# Machine-learning estimates

Within ML-r2SCAN, LaP₃N₆ [#61] is found to have a heat of formation of -1.0 eV per atom.

Sb₂₉Se₁₂Te₅₉ glass was studied in ML-r²SCAN+rVV10 (remark: a learned potential made the glass), where its Young's modulus equals 21 GPa.

Within ML-r²SCAN+rVV10, Pb₁₈S₃₀Se₂₆W₂₆ glass (remark: a learned potential made the glass) is found to have a Young's modulus of 37 GPa.

Within ML-r²SCAN+rVV10, Sr₃TeSe₂ [#164] is found to have a modulus of rigidity (G) of 28 GPa.

Within ML-r²SCAN+rVV10 with HSE06 band edges, R-3m KNdTe2(0001) on P4/nmm PbClF(001) (remark: 4f levels left out) is found to have an E_v(KNdTe₂) - E_v(PbClF) of 4.7 eV.

Al₂TeO₆ [#150] was studied in ML-r2SCAN, where its predicted VBM–CBM gap equals 3.8 eV.

Within ML-r2SCAN, H in Ti at 900 K is found to have a ΔG_seg (bulk → GB) of 0.0 eV.

Within ML-HSE06, Tl2Pt2I6BrCl3 [Cc] is found to have a predicted VBM–CBM gap of 1.6 eV.

CuMnFeO₄ [#91] was studied in ML-HSE06, where its clamped-ion dielectric permittivity ε(∞) equals 9.

The (101̄0) facet of La₂Ni₂Ag₂GeP₃ [#157] was studied in ML-r2SCAN, where its work function equals 3.7 eV.

a β-Al₀.₅In₀.₂₅Ga₁.₂₅O₃/β-Al₁.₂₅In₀.₅Ga₀.₂₅O₃ heterostructure on β-Al₀.₇₅In₀.₂₅GaO₃(001) was studied in an ML model of a dielectric-dependent hybrid+SOC (remark: this method failed a lab check), where its E_v(β-Al₀.₅In₀.₂₅Ga₁.₂₅O₃) - E_v(β-Al₁.₂₅In₀.₅Ga₀.₂₅O₃) equals 0.2 eV.

the In(101)/single-layer MoTe₂ contact was studied in ML-r²SCAN+rVV10, where its unrelaxed work of separation W_sep equals 0.4 J m⁻².

Within ML-r²SCAN+rVV10, C₈H₁₀K₄S₁₃ [#5] is found to have a heat of formation of -0.3 eV per atom.

Within ML-r²SCANh, C₁₂H₁₆N₆Zn [#133] is found to have a clamped-ion dielectric permittivity ε(∞) of 2.5.

Within ML-r2SCAN, Zr₀.₅₉Ba₀.₂₈B₀.₁₃O₁.₆₅₅ glass (remark: a learned potential made the glass) is found to have a static relative permittivity ε_r of 17.

CaYNiF7 [P21/m] was studied in ML-r²SCAN+U and HSE06, where its clamped-ion dielectric permittivity ε(∞) equals 2.3.